Machine-learning estimates, not calculations

| Compound | Space group | Case | Theory | Migration barrier [eV] |
|---|---|---|---|---|
| α-quartz SiO₂ | - | H interstitial migration, 1+ charge state | ML-estimated hybrid DFT (HSE06) | 0.47 |
| zincblende ZnTe | - | Zr interstitial migration, 2+ charge state | surrogate DFT (r2SCAN) | 1.24 |
| BN | P63/mmc | Ru migration by the interstitial mechanism, hexagonal, charge +2 | ML-estimated DFT (r2SCAN) | 0.77 |
| rocksalt MgO | - | Cr interstitial migration, neutral charge state | ML-DFT (r2SCAN) | 0.54 |
| 3C-SiC | - | Si-vacancy-assisted migration of Si-site La, 3+ charge state | estimated hybrid DFT (HSE06) | 6.32 |
| orthorhombic Si₂N₂O | - | Cd interstitial migration, neutral charge state | estimated DFT (r2SCAN) | 0.59 |
| corundum Al₂O₃ | - | W interstitial migration, neutral charge state | ML-predicted DFT (r2SCAN) | 2.5 |
| rhombohedral YOF | - | Ti interstitial migration, 1+ charge state | ML-predicted DFT (r2SCAN) | 1.97 |